formula; symmetry; case; method; remark; result
monoclinic MnC₅ONH₅Cl₂; C2/c; -; ML-r2SCAN+rVV10; -; hole mass 11.8 m_e
triclinic Hf₇SnO₁₆; P1̄; -; ML-r2SCAN; -; electronic permittivity 4.47
orthorhombic CsSc₃F₁₀; Pmma; -; ML-HSE06; -; electronic permittivity 2.26
monoclinic GaPd₃Pt₈W₄; Cm; -; ML-r2SCAN; -; plasma frequency 2.95 eV
cubic Mg₃Ir₂Au; Fd3̄m; -; ML-r2SCAN; -; predicted band gap 0.00 eV
amorphous aluminum tantalum oxynitride (Ta/(Al+Ta) = 0.33, N/(N+O) = 0.24); -; -; ML-r2SCAN; a learned potential made the glass; formation energy -2.53 eV/atom
bilayer ThS3; -; -; ML-r2SCAN+rVV10; this method failed a lab check; work of separation 0.279 J/m²
Sc3RhAl3Ge2; P-62m; -; ML-r2SCAN; -; formation energy -0.93 eV/atom
cubic HoTe (100)/rhombohedral Ca₂PI (0001); -; -; ML-r2SCAN+rVV10 with HSE06 band edges; "this method failed a lab check; 4f levels left out"; electron barrier 0.44 eV
amorphous yttrium titanium oxynitride (Ti/(Y+Ti) = 0.15, N/(N+O) = 0.29); -; -; ML-r2SCAN+rVV10; a learned potential made the glass; Young's modulus 111 GPa
orthorhombic TlSbI₃Br; Cmcm; (1 3 1) surface; ML-r2SCAN+rVV10; -; ionization energy 6.10 eV
CrTi/a-HfO₂ interface, interfacial oxygen 2 nm⁻²; -; -; ML-r2SCAN; "a learned potential made the glass; this method failed a lab check"; effective work function 3.65 eV
monoclinic Ca₃Ag₂S₄; Cc; -; ML-r2SCAN+rVV10; -; predicted band gap 1.96 eV
monoclinic AlGa₃N₄ (010) [wurtzite (11-20)] covered by tetragonal CuInS₂ (110); -; -; ML-r2SCAN+rVV10; this method failed a lab check; work of separation 1.11 J/m²
cubic VAg₃Te₄; P4̄3m; -; ML-r2SCAN+rVV10; -; bulk modulus 21.5 GPa
interface of SrTiO₃ with PbHfₓTi₁₋ₓO₃ (x = 0.5) on a (001) AgTaO₃ substrate; -; -; an ML model of a dielectric-dependent hybrid + SOC; this method failed a lab check; hole barrier from the first layer into the second -0.77 eV
monoclinic AuIF₆; P2₁; -; ML-r2SCAN+rVV10; without LO-TO splitting; highest zone-center phonon frequency 635 cm-1
interface of Al₀.₈₁₂₅Ga₀.₁₈₇₅As₀.₀₆₂₅Sb₀.₉₃₇₅ with InₓGa₁₋ₓAs (x = 0.5) on a (001) InP substrate; -; -; ML-HSE06 + SOC; this method failed a lab check; electron barrier from the first layer into the second -0.87 eV
cubic ZrIr₃ (111) covered by hexagonal HfB₂ (101̄1); -; -; ML-r2SCAN+rVV10; this method failed a lab check; work of separation 4.76 J/m²
Ba8Al3CrS16; I4/mmm; -; ML-r2SCAN+D4; -; mean lattice thermal conductivity with one isotope of each element at 300 K by the Boltzmann equation in r2SCAN 1.31 W/(m K)
amorphous Si₀.₆₃Na₀.₂₄Zr₀.₀₈Bi₀.₀₅O₁.₆₂; -; -; ML-r2SCAN with HSE06's shift; "a learned potential made the glass; this method failed a lab check"; predicted Tauc gap 5.47 eV
amorphous SiO2/HfO2 with an oxide layer of 75% Sc and 25% Ta; -; -; ML-r2SCAN; "a learned potential made the glass; this method failed a lab check; the HfO2 is largely crystalline"; threshold shift -0.100 V
monoclinic Ta₂MoS₆; C2/m; -; ML-HSE06; -; predicted band gap 0.00 eV
tetragonal HfZr₂Pt₂; P4/mbm; (2 0 1) surface; ML-r2SCAN; -; work function 3.91 eV